compound, space group, theory, specific surface energy [J/m2]
VCoSi(10-1) slab, #11, ML-r2SCAN, 2.74